Machine-learning estimates, not calculations

At the ML-predicted DFT-r2SCAN level, bromine diffusing interstitially in polar orthorhombic HfO₂ (space group Pca2₁) (q = +3) shows a migration barrier of 1.56 eV.
According to ML-DFT-r2SCAN, cobalt diffusing interstitially in monoclinic O₂Zr (space group P2₁/c) (q = +1) has a migration barrier of 2.81 eV.
According to ML-estimated DFT-HSE06, a pair made of copper incorporated on the indium sublattice and germanium incorporated on the indium sublattice in InP has a binding energy E_b (E_F at the VBM, > 0 is attractive) of 0.15 eV.
At the ML-predicted DFT-HSE06 level, a pair made of substitutional magnesium and vanadium at an interstitial site in diamond (C) shows a binding energy E_b ((Mg_C–vanadiumᵢ)[1+] formed from Mg_C[0] + vanadiumᵢ[1+], > 0 is attractive) of 4.96 eV.
At the ML-predicted DFT-HSE06 level, silicon-vacancy-assisted migration of silicon-site copper in 3C-CSi (space group F-43m) (q = +1) shows a migration barrier of 4.73 eV.
At the estimated DFT-r2SCAN level, cadmium diffusing interstitially in Si (q = +2) shows a migration barrier of 0.63 eV.
At the ML-predicted DFT-HSE06 level, a pair made of boron incorporated on the germanium sublattice and nitrogen at an interstitial site in rutile GeO₂ (space group P4₂/mnm) shows a binding energy E_b (E_F at the VBM, > 0 is attractive) of 2.5 eV.
According to ML-predicted DFT-HSE06, a pair made of aluminum incorporated on the zinc sublattice and magnesium incorporated on the zinc sublattice in SeZn has a binding energy E_b ((Al_Zn–Mg_Zn)[1+] formed from Al_Zn[1+] + Mg_Zn[0], > 0 is attractive) of 0.07 eV.
According to ML-predicted DFT-HSE06, a pair made of arsenic incorporated on the oxygen sublattice and phosphorus incorporated on the scandium sublattice in cubic O₃Sc₂ (remark: shallow levels aren't counted) has a trap level E_t − E_v (5+/3+) of 1.67 eV.
At the ML-DFT-HSE06 level, a pair made of iodine incorporated on the oxygen sublattice and zinc incorporated on the gallium sublattice in beta-Ga₂O₃ shows a binding energy E_b (neutral defects, > 0 is attractive) of 4.15 eV.
At the surrogate DFT-r2SCAN level, titanium-vacancy-assisted migration of titanium-site rhenium in rutile O₂Ti (space group P4₂/mnm) (q = -1) shows a migration barrier of 2.44 eV.
At the surrogate DFT-HSE06 level, a pair made of iron incorporated on the aluminum sublattice and iron at an interstitial site in AlN shows a binding energy E_b ((Fe_Al–Feᵢ)[0] formed from Fe_Al[1-] + Feᵢ[1+], > 0 is attractive) of 1.42 eV.